Neural-network predictions (not calculations):

We ran ML-r²SCAN on orthorhombic Mg$_{3}$Si$_{6}$At$_{2}$Pt$_{21}$Au$_{2}$ (Fmmm, No. 69) and found that its average linear thermal expansivity at T = 300 K is 9.9 ppm/°C.
When tetragonal BaGa$_{4}$Sb$_{2}$O$_{12}$ (I4/m, No. 87) is calculated with ML-r²SCAN, the average linear thermal expansivity at T = 300 K is 6.1 ppm/°C.